Estimates, from a fitted model

# ML-estimated formation enthalpy [eV/at.]; ML-estimated characteristic Debye temperature [kelvin]; ML-estimated incompressibility [gigapascals]
Ag<sub>2</sub>TiF<sub>6</sub> | -2.47 196 43
Mn<sub>3</sub>C<sub>2</sub> | -0.11 602 200
La<sub>0.81</sub>Tm<sub>0.19</sub>Mn<sub>2</sub> | -0.06 234 60
ZnWSe4 | -0.45 184 31
Os7Rh | -0.03 469 390
Sr2V2MoO9 | -2.73 387 66
CrPSe<sub>4</sub> | -0.40 210 29
C<sub>0.87</sub>Nb<sub>0.95</sub>Zr<sub>0.05</sub> | -0.73 730 280
Zn23Mo50 | -0.01 420 200
Cu0.17Ag0.83I | -0.33 109 25
TmIS | -2.05 166 25
SrPdF<sub>6</sub> | -2.49 273 43
TiNiF<sub>6</sub> (No. 148) | -3.06 400 20
GdHCl<sub>2</sub> | -2.05 242 38
Tl<sub>2</sub>Ag<sub>2</sub>SnS<sub>5</sub> | -0.32 163 30
Sr<sub>2</sub>Cd<sub>3</sub>Ga<sub>4</sub>TeO<sub>14</sub> | -2.06 357 110
TbI | -1.20 172 36
VIn<sub>3</sub> | 0.02 256 75
Ru<sub>2</sub>TaSi | -0.64 378 280
Hf3Cu4 | -0.15 287 130
YYbO3 | -3.87 439 150
Cs<sub>2</sub>Pd<sub>5</sub>S<sub>8</sub> | -0.62 176 27
Nd<sub>2</sub>ReMoSeS<sub>6</sub> | -1.37 274 78
LiYBH<sub>7</sub> | -0.40 521 41